| crystal | functional | remark | conduction-band edge of the second layer above that of the first layer [eV] |
|---|---|---|---|
| BiAlO3/KNbO3 on Na0.5Ag0.5SbO3(001) | an ML model of a dielectric-dependent hybrid + SOC | this method failed a lab check | -0.42 |
| LaScO3/AgNbO3 heterojunction (substrate: LaIn0.5Lu0.5O3(001)) | an ML model of a dielectric-dependent hybrid + SOC | this method failed a lab check | -3.09 |
| β-Al1.25In0.5Ga0.25O3/β-Al0.75In0.25GaO3 heterojunction (substrate: β-AlGaO3(010)) | an ML model of a dielectric-dependent hybrid + SOC | this method failed a lab check | 0.18 |
| SrHf0.5Sn0.5O3/KNb0.5Sb0.5O3 heterojunction (substrate: K0.5Ag0.5TaO3(001)) | an ML model of a dielectric-dependent hybrid + SOC | this method failed a lab check | -2.16 |
| KNbO3/Ba0.5Pb0.5HfO3 heterojunction (substrate: SrZr0.75Ti0.25O3(001)) | an ML model of a dielectric-dependent hybrid + SOC | this method failed a lab check | 1.63 |
| BiLuO3/KNbO3 heterojunction (substrate: LaScO3(001)) | an ML model of a dielectric-dependent hybrid + SOC | this method failed a lab check | -1.55 |
| β-AlGaO3/β-Al1.5Ga0.5O3 heterojunction (substrate: β-Al0.5Ga1.5O3(010)) | an ML model of a dielectric-dependent hybrid + SOC | this method failed a lab check | 0.39 |
| PbZr0.25Ti0.75O3/YLuO3 heterojunction (substrate: SrTiO3(001)) | an ML model of a dielectric-dependent hybrid + SOC | this method failed a lab check | 3.53 |
| β-Al1.5Ga0.5O3/β-Al0.5In0.5GaO3 heterojunction (substrate: β-Al0.75In0.5Ga0.75O3(010)) | an ML model of a dielectric-dependent hybrid + SOC | this method failed a lab check | -1.41 |
| β-Ga2O3/β-AlGaO3 heterojunction (substrate: β-Al0.5In0.5GaO3(001)) | an ML model of a dielectric-dependent hybrid + SOC | this method failed a lab check | 0.85 |
| PbTiO3/K0.5Ag0.5Ta0.5Nb0.5O3 heterojunction (substrate: KNbO3(001)) | an ML model of a dielectric-dependent hybrid + SOC | this method failed a lab check | -0.12 |
| β-Al0.75In0.25GaO3/β-Al1.5In0.25Ga0.25O3 on β-Al0.25Ga1.75O3(010) | an ML model of a dielectric-dependent hybrid + SOC | this method failed a lab check | 0.47 |
| β-Al0.25In0.5Ga1.25O3/β-Al0.75Ga1.25O3 heterojunction (substrate: β-In0.25Ga1.75O3(−201)) | an ML model of a dielectric-dependent hybrid + SOC | this method failed a lab check | 0.49 |
| YLuO3/SrGeO3 heterojunction (substrate: Ba0.5Sr0.5TiO3(001)) | an ML model of a dielectric-dependent hybrid + SOC | this method failed a lab check | -4.04 |
| SrSnO3/NaTaO3 heterojunction (substrate: SrTiO3(001)) | an ML model of a dielectric-dependent hybrid + SOC | this method failed a lab check | 0.01 |
| β-In0.25Ga1.75O3/β-AlIn0.5Ga0.5O3 heterojunction (substrate: β-Al0.75In0.5Ga0.75O3(010)) | an ML model of a dielectric-dependent hybrid + SOC | this method failed a lab check | 0.30 |
| PbHf0.25Sn0.75O3/BaSn0.5Ge0.5O3 heterojunction (substrate: KTa0.25Nb0.75O3(001)) | an ML model of a dielectric-dependent hybrid + SOC | this method failed a lab check | -2.16 |
| NaTaO3/NaSbO3 on SrHf0.25Ti0.75O3(001) | an ML model of a dielectric-dependent hybrid + SOC | this method failed a lab check | -1.66 |
| KTa0.5Nb0.5O3/LaGa0.5Y0.5O3 heterojunction (substrate: PbHf0.75Ti0.25O3(001)) | an ML model of a dielectric-dependent hybrid + SOC | this method failed a lab check | 3.30 |
| β-Ga2O3/β-AlGaO3 on β-Al0.75In0.25GaO3(010) | an ML model of a dielectric-dependent hybrid + SOC | this method failed a lab check | 1.09 |
| BiScO3/BaSn0.5Ge0.5O3 on Sr0.5Ca0.5TiO3(001) | an ML model of a dielectric-dependent hybrid + SOC | this method failed a lab check | -2.49 |
| SrSn0.75Ge0.25O3/BiLuO3 on KTaO3(001) | an ML model of a dielectric-dependent hybrid + SOC | this method failed a lab check | 1.34 |
| LaInO3/Sr0.5Pb0.5Zr0.5Hf0.5O3 heterojunction (substrate: NdGaO3(001)) | an ML model of a dielectric-dependent hybrid + SOC | this method failed a lab check | -0.52 |
| β-Al0.75In0.5Ga0.75O3/β-Al1.25In0.5Ga0.25O3 heterojunction (substrate: β-Al1.5Ga0.5O3(−201)) | an ML model of a dielectric-dependent hybrid + SOC | this method failed a lab check | 0.46 |